A fitted model's guesses.

P4/nmm SrHCl(001) on Fm-3m CdO(100)
functional: ML-r²SCAN+rVV10 with HSE06 band edges
valence offset (film less substrate): -1.11 eV

ML GaS contacted by RuAl(110)
functional: ML-r²SCAN+rVV10
unrelaxed work of separation: 1.20 J/m²